Estimates, from a fitted model

ML-estimated thermal conductivity [W/(cm K)]
Ru0.6Os0.4S1.96 (Pa-3): 0.168
YbZn2Bi2: 0.0192
monoclinic PrY3S6 (P21/m, No. 11): 0.0163
KGd2TmO5: 0.0180
Fe3Ga5O12: 0.074
cubic Rb1.9K0.1S (Fm-3m, No. 225): 0.0140
FeBiSeO: 0.0164
Zn0.92Cd0.08S: 0.075